Machine-learned estimates follow: all values approximate what the named method would give, and none is a calculation or measurement. Some random noise has been added.

Question: For Zn(0001)/β-YF3-structured YF$_{3}$(010) with 7.2e14 Mg atoms per square centimetre between film and substrate (remark: not checked against measurements), what is the interfacial work of separation (both surfaces relaxed, impurity retained by the one that binds it more strongly) in ML-estimated r²SCAN? Answer: about 0.7 J/m².
Entry for the copper–iron complex (Cu_{Mo}–Fe_{i}) in 2H-MoS2: ML-estimated HSE06 binding energy (positive if they attract) (between neutral defects) = about 3.05 eV.
With ML-estimated r²SCAN, the dopant segregation energy (best interface site relative to the semiconductor interior, negative if the interface is preferred) for YSb (rock salt) on Si(111) with the Pd_i defect at the interface (remark: an idealized interface) is about -1.7 eV.
For the interfacial dopant segregation energy of the Be-on-Ge substitution at the buried interface of V$_{3}$Ge (relaxed from COD 1538974)-covered Ge(110) (remark: an idealized interface), ML-estimated r²SCAN yields about -0.4 eV.
Using ML-estimated r²SCAN, we find that the interfacial segregation energy for the Ni interstitial sitting between the Rh film and the Si(001) surface (remark: an idealized interface) is about -1.2 eV.
In the ML-estimated HSE06 description of a vacancy on the O sublattice complexed with Ba on the Si site in zircon-type hafnium silicate, the binding energy (> 0 is attractive) for neutral defects is about 8.8 eV.
The binding energy (positive if they attract) (between neutral defects) for a defect pair of a Ni interstitial defect and O on the Ge site (Ni_{i}–O_{Ge}) in zinc-blende Si0.5Ge0.5 (an ordered alloy), according to ML-estimated HSE06, is 1.53 eV.
ML-estimated r²SCAN puts the solute segregation energy (energy with the dopant at its preferred interface site less that with it in the semiconductor) for an interstitial W atom at the a-Zr$_{0.6}$Tm$_{0.4}$O$_{1.54}$N$_{0.17}$/Si(001) interface (remark: an idealized interface; a learned potential made the glass) at about -5.04 eV.
If ML-estimated HSE06 is used for a Mo interstitial defect next to H substituting for Sb in gallium antimonide-I, the resulting E_bind (energy cost of separating the pair) for neutral pair from neutral constituents is 2.02 eV.
We consider a single W interstitial held at a single P2V defect in diamond-cubic Ge (Fd-3m) (remark: all defects neutral), for which the ML-estimated HSE06 incremental interstitial binding energy is 3.2 eV.
The value we adopt for the ML-estimated r²SCAN interfacial work of separation (both surfaces relaxed, impurity retained by the one that binds it more strongly) of the Pd(001)-on-HfO$_{2}$(-111) (baddeleyite type) interface carrying 10.7 atoms of Si per square nanometre (remark: not checked against measurements) is 1.21 J/m².
What does ML-estimated r²SCAN give for the relaxed separation work of the W(110)/rock salt-structured TiC(001) interface with C at an areal density of 9.5 nm^-2 (remark: not checked against measurements)? about 3.49 J/m².
Applied to interstitial F next to interstitial Na in diamond cubic Si (Fd-3m), ML-estimated HSE06 gives the binding energy (positive if they attract) (between neutral defects) as 1.0 eV.
Turning to a complex of a substitutional Mg atom and interstitial Hf in carbon (No. 227), the ML-estimated HSE06 binding energy (positive if they attract) (between neutral defects) amounts to about 8.6 eV.
ML-estimated HSE06 binding energy Eb for neutral defects (isolated defects minus complex) for the iron–tungsten complex (Feᵢ–W_Al) in corundum (aluminium oxide): about 1.02 eV.
When an extra O atom between lattice sites at the Si(001) face beneath a layer of NbPtSi (remark: an idealized interface) is treated with ML-estimated r²SCAN, the interface segregation energy (referenced to the dopant inside the semiconductor, negative if the best interface site attracts it) is about -0.8 eV.
